Estimates for ideal, clean interfaces

According to ML-estimated r²SCAN+rVV10, the Pd$_{4}$S(100) [P$\bar{4}$2$_{1}$c]/NiGe(001) [Pnma] interface has a work of interfacial separation of 3.65 J/m².
At the ML-estimated r²SCAN+rVV10 level, the Hf$_{2}$Te(100) [C2/m]/ScSe(100) [Fm$\bar{3}$m] interface shows a work of interfacial separation of 1.13 J/m².